Rough figures, taken from calculations and perturbed at random

Task: estimate the approximate HSE06 result for the Ti–Zn complex (Ti_{Al}–Zn_{Al}) in corundum (Al2O3).
Answer: E_b (energy released on pairing) for Ti_{Al}^{×} + Zn_{Al}′ ⇌ (Ti_{Al}–Zn_{Al})′ 0.39 eV

Task: estimate the approximate HSE06 result for the La–Ta complex (La_{Hf}–Ta_{Hf}) in HfO2 in Pca21.
Answer: (+1/0) CTL above the VBM 0.72 eV

Task: estimate the approximate HSE06 result for the C–Ge complex (C_{Si}–Ge_{Si}) in c-Si.
Answer: E_b (energy released on pairing) for E_F at the CBM -0.01 eV

Task: estimate the approximate HSE06 result for the B–Mn complex (B_{Ga}–Mn_{Ga}) in wurtzite GaN.
Answer: (+1/0) CTL below the CBM 2.43 eV

Q: What does approximate HSE06 give for the Si–O complex (Si_{Hf}–O_{i}) in ordered Hf0.5Zr0.5O2 in Pc (an ordered alloy) (remark: some electrons of Si_Hf–O_i(-4) may be the host's own; Si_Hf–O_i(-4) may not be converged)?
A: The (-2/-4) CTL above the VBM is 4.82 eV.

Q: What does approximate HSE06 give for B on C's site next to Cl on C's site in 4H-SiC in P63mc?
A: The (+1/0) CTL above the VBM is 2.97 eV.